Values estimated by a neural network (not simulated directly)

Within ML-r2SCAN meta-GGA, La6Ir2Mn [C2/m] is found to have a formation energy per atom of -0.39 eV atom⁻¹.
amorphous Si64Al28Ta4Y4 oxynitride with 29% N was studied in ML-HSE06 hybrid DFT (remark: a learned potential made the glass), where its predicted band gap (tail states included) equals 4.38 eV.
Within ML-r2SCAN meta-GGA, PdFeCa₂H₆ [P4₂/n] is found to have a formation energy per atom of -0.45 eV atom⁻¹.
Within ML-r²SCAN+rVV10, the Pm-3m CsBr (110)/Pnma SrZnO₂ (001) interface (remark: this method failed a lab check) is found to have an interface separation energy of 0.57 J/m^2.